Surrogate-model predictions

c-silicon, Co–Na complex (Co_i–Na_i) by surrogate hybrid DFT (HSE06) -> binding energy (positive if they attract) (Co_i(0) + Na_i(+1) → Co_i–Na_i(+1)) 0.11 eV
zinc-blende ZnSe (space group F-43m), Mg on Zn's site next to a vacancy of Zn by ML-predicted hybrid DFT (HSE06) -> binding energy (positive if they attract) (Fermi level at the conduction band's bottom) 0.1 eV